Task: estimate the ML-HSE06 on a learned potential's paths result for interstitial erbium (Er_i) diffusion in Er2Te2S (R-3m) (ion charge: 3, path: the easiest).
Answer: E_mig 1.8 eV

Task: estimate the ML-r2SCAN on a learned potential's paths result for Mo migration by the vacancy mechanism in Y2MoO5 (Immm) (charge: 2, path: the easiest).
Answer: E_mig 2.4 eV

Q: What does ML-HSE06 on a learned potential's paths give for interstitial magnesium (Mg_i) diffusion in Mg2CO4 (P4122) (ion charge: 2, path: the easiest)?
A: The E_mig is 0.3 eV.

Q: What does ML-r2SCAN+rVV10 on a learned potential's paths give for migration of the magnesium vacancy in MgV6Ga2Sn3As8 (P63mc) (ion charge: 2, path: the easiest)?
A: The E_mig is 1.5 eV.